Output of a DFT surrogate for materials that may not exist (not simulated directly).

formula  symmetry  functional  compressional wave velocity [km/s]
Rb2BaNpS4  P2/m  ML-r2SCAN+rVV10  3.75
Y2RuAu3Si4  P-4m2  ML-r2SCAN meta-GGA  4.77
HfCu6In  P4/mmm  ML-r2SCAN meta-GGA  4.45
NbCoIrIn  Fm-3m  ML-r2SCAN meta-GGA  5.02